A fitted model's guesses for real and hypothetical materials:

We ran ML-r²SCAN on Cu1 Pt2 Sc4 Zn1 in R3̄m and found that its elastic constant C33 is 197 GPa.

When F13 Pb2 Rb5 in C2/m is calculated with ML-r²SCAN, the predicted minimum direct band gap is 3.72 eV.

When the Si₁₋ₓGeₓ (x = 0.5)/Si₁₋ₓGeₓ (x = 0.6875) heterojunction, strained to Si (001) is calculated with ML-HSE06 with spin–orbit coupling, the predicted bandgap of the first layer is 0.77 eV.

We ran ML-r²SCAN on Ba1 P2 Zn2 in P3̄m1 and found that its effective mass of holes in the a–b plane is 0.34 m_e.

We ran ML-r²SCAN on CsH2F3 in C2/c and found that its energy offset of the second conduction band from the first is 1.78 eV.

We ran ML-r²SCAN on Cu1 Mg14 O16 Zn1 in P4/mmm and found that its elastic constant C11 is 292 GPa.

When Ge4 Ni4 Sc2 Zr1 in Immm is calculated with ML-r²SCAN, the elastic constant C44 is 85.9 GPa.

When In1 Sb1 Zr6 in Pm3̄ is calculated with ML-r²SCAN, the ρ·λ is 13.3 ×10⁻¹⁶ Ω m².

When MgCu2Sn in P63/mmc is calculated with ML-r²SCAN, the reflectivity at 550 nm is 65.0 %.

We ran ML-r²SCAN on Mo1 O4 Sc1 in Pbcn (temperature: 300 K) and found that its wavenumber below which vibrational modes carry 90% of the heat current is 224 cm^-1.

We ran ML-r2SCAN+rVV10 on Sc2Pd3Pt3 in Fm-3m and found that its density is 13.1 g/cm3.

When I1 La5 Te4 in I4/m is calculated with ML-r2SCAN+rVV10, the wavelength of the reflectance dip is 469 nm.

When Pd1 Ru7 in P6̄m2 is calculated with ML-r²SCAN, the θ_CW is 108 K.

When Pb2O3 in R-3 is calculated with ML-r2SCAN+rVV10, the phonon contribution to the Helmholtz free energy (T = 1000 K) is -330 meV/atom.

When Al4 Fe5 Pt2 Si6 Zn1 in P4̄2m is calculated with ML-r²SCAN, the slope of ln(magnetic moment) vs. ln(volume) is 6.09.

When Cl26 Cs12 Li3 Mn5 in R3̄c is calculated with ML-r2SCAN+U+rVV10, the m_h* (DOS) is 8.6 m_e.